AsNiO6Y (P6322, No. 182) by ML-r²SCAN, quasi-harmonic to first order → mean linear thermal expansion coefficient at 300 K from r2SCAN 4.8 ×10⁻⁶ K⁻¹
Ni7Te2H12C14S4 (Cc) by ML-r²SCAN+rVV10 → effective mass (holes) 3.03 m_0